Output of a DFT surrogate for possibly hypothetical materials (not calculations):

Cs2BaW2O8 (C2/c) by ML-r²SCAN => static ε<sub>r</sub> 8.1
Na<sub>2</sub>MoSe<sub>4</sub> (I-42m) by ML-r2SCAN and r2SCAN+rVV10 => static ε<sub>r</sub> 9.8